Estimates for ideal, clean interfaces

[ML-estimated r²SCAN+rVV10] tetragonal InGaP2 (112) [zincblende (110)]/tetragonal ZnSnP2 (110) interface: work of separation = 1.9 J/m²